Estimates for ideal, clean interfaces

surrogate r2SCAN+rVV10 run on trigonal Sc2C(0001) grown on tetragonal Ti5Te4(100) finished: work of separation = 1.23 J/m²
surrogate r2SCAN+rVV10 run on P42/mnm TaO2(100) on Fddd Ag2SeO4(001) (remark: this method failed a lab check: work of separation) finished: work of separation = 2.58 J/m²
surrogate r2SCAN+rVV10 run on tetragonal HfSiS(001) grown on orthorhombic CrB4(100) finished: work of separation = 2.35 J/m²
surrogate r2SCAN+rVV10 run on P4/nmm BiOI(001) on I4/mmm Sr3Ti2O7(001) finished: work of separation = 0.31 J/m²
surrogate r2SCAN+rVV10 run on Pm-3n Nb3Au(110) on Fm-3m PtIn2(110) finished: work of separation = 3.18 J/m²
surrogate r2SCAN+rVV10 run on orthorhombic FeB(110) grown on orthorhombic ZrSi(111) finished: work of separation = 3.12 J/m²
surrogate r2SCAN+rVV10 run on tetragonal In(110) grown on rhombohedral GeTe(11-20) (remark: this method failed a lab check: work of separation) finished: work of separation = 0.75 J/m²
surrogate r2SCAN+rVV10 run on cubic ScAs(100) grown on cubic ScB12(110) finished: work of separation = 2.08 J/m²
surrogate r2SCAN+rVV10 run on cubic HgF2(100) grown on cubic ScPdSb(100) finished: work of separation = 2.68 J/m²
surrogate r2SCAN+rVV10 run on hexagonal Tc(0001) grown on cubic V3Ge(110) finished: work of separation = 5.42 J/m²
surrogate r2SCAN+rVV10 run on orthorhombic Mo2C(111) grown on orthorhombic CrB(111) finished: work of separation = 4.13 J/m²
surrogate r2SCAN+rVV10 run on cubic Rb2S(110) grown on tetragonal AlGaAs2(112) [zincblende (110)] finished: work of separation = 0.88 J/m²
surrogate r2SCAN+rVV10 run on F-43m GaSb(110) on I-42d CuGaTe2(103) finished: work of separation = 0.7 J/m²
surrogate r2SCAN+rVV10 run on Fd-3m LuIr2(100) on Pm-3m MgPd(111) finished: work of separation = 3.22 J/m²
surrogate r2SCAN+rVV10 run on Nb(110) on TaN-ended TaN(0001) (ε-TaN structure) (remark: this method has passed no lab check, and failed one on pairs that react) finished: work of separation = 4.16 J/m²
surrogate r2SCAN+rVV10 run on cubic HoHg(100) grown on tetragonal BaHBr(001) (remark: this method failed a lab check: work of separation) finished: work of separation = 0.6 J/m²
surrogate r2SCAN+rVV10 run on hexagonal Hf3Al3C5(0001) grown on cubic Ca(110) finished: work of separation = 1.71 J/m²
surrogate r2SCAN+rVV10 run on Pm-3m CsBr(100) on Fm-3m KF(100) finished: work of separation = 0.15 J/m²
surrogate r2SCAN+rVV10 run on orthorhombic TiGe2(010) grown on cubic TiRe(111) finished: work of separation = 4.5 J/m²
surrogate r2SCAN+rVV10 run on hexagonal SrAg5(0001) grown on cubic AcH2(111) finished: work of separation = 1.49 J/m²
surrogate r2SCAN+rVV10 run on tetragonal Ta2Ni(110) grown on hexagonal NbSi2(0001) finished: work of separation = 5.72 J/m²
surrogate r2SCAN+rVV10 run on cubic YIr2(100) grown on orthorhombic GeSe(001) (remark: this method failed a lab check: work of separation) finished: work of separation = 2.36 J/m²
surrogate r2SCAN+rVV10 run on Ag(001)/NiSi2(111) (remark: this method has passed no lab check, and failed one on pairs that react) finished: work of separation = 2.08 J/m²
surrogate r2SCAN+rVV10 run on Pm-3m TbMg(100) on P63/mmc Nd(0001) finished: work of separation = 1.81 J/m²
surrogate r2SCAN+rVV10 run on cubic Pd3Sn(100) grown on cubic BaO(100) (remark: this method failed a lab check: work of separation) finished: work of separation = 1.15 J/m²
surrogate r2SCAN+rVV10 run on cubic ThGe(100) grown on cubic PrN(100) (remark: this method failed a lab check: work of separation) finished: work of separation = 1.25 J/m²
surrogate r2SCAN+rVV10 run on cubic LuMg(100) grown on hexagonal NiSb(10-11) finished: work of separation = 3.57 J/m²
surrogate r2SCAN+rVV10 run on Al3Sc(111) on W-ended WC(0001) (tungsten carbide structure) (remark: this method has passed no lab check, and failed one on pairs that react) finished: work of separation = 4.02 J/m²
surrogate r2SCAN+rVV10 run on cubic PrCd(110) grown on cubic Cu3VS4(110) (remark: this method failed a lab check: work of separation) finished: work of separation = 1.88 J/m²
surrogate r2SCAN+rVV10 run on cubic LaMg(100) grown on orthorhombic Sc2Te3(001) (remark: this method failed a lab check: work of separation) finished: work of separation = 1.45 J/m²
surrogate r2SCAN+rVV10 run on cubic Ta(100) grown on tetragonal BaCu2O2(101) (remark: this method failed a lab check: work of separation) finished: work of separation = 1.77 J/m²
surrogate r2SCAN+rVV10 run on orthorhombic Ti6Ge5(010) grown on cubic RbF(100) (remark: this method failed a lab check: work of separation) finished: work of separation = 0.76 J/m²